These calculated values have been blurred a little, so none is exact

With approximate HSE06, we obtain for the nearest-neighbour configuration of the V_O defect and C at a site normally held by O in monoclinic HfO2 in P21/c a transition level above valence band (+4/0) of 2.38 eV.